Predictions of a model fitted to DFT (not calculations)

ML-HSE06 + SOC predicts that the AlAs0.5625P0.4375/ZnSe0.6875Te0.3125 interface, coherently strained to (001)-oriented InP (remark: this method failed a lab check) has a ΔE_c (ZnSe0.6875Te0.3125 relative to AlAs0.5625P0.4375) of 0.20 eV. ML-DFT (r2SCAN) predicts that a dilute In solute in Mo [Fm-3m] has a ΔH_sol (elemental solute reference) of 0.80 eV. ML-r²SCAN+rVV10 predicts that the (010) facet of Li2MgSiS4 [Pc] has a surface energy σ of 0.50 J m-2. ML-DFT (r2SCAN) predicts that Mg7Sc6BeO17 [C2] has a m_e* of 1.39 m_0. ML-DFT (r2SCAN) predicts that CaIn2O2 [P-3m1] has a predicted E_gap of 0.00 eV. ML-DFT (r2SCAN) predicts that a neutral vacant oxygen site in La6Sn2CO [Fm-3m] (O-rich) has a formation energy of 6.52 eV. ML-DFT (r2SCAN) predicts that InGaAl2S4 [I422] has a κ_L (avg., isotopically pure, 300 K, r2SCAN-BTE) of 2.13 W/(m·K). ML-HSE06 + SOC gives the AlAs0.625P0.375/Al0.8125Ga0.1875As0.1875P0.8125 interface, coherently strained to (001)-oriented GaAs (remark: this method failed a lab check) a ΔE_c (Al0.8125Ga0.1875As0.1875P0.8125 relative to AlAs0.625P0.375) of -0.11 eV.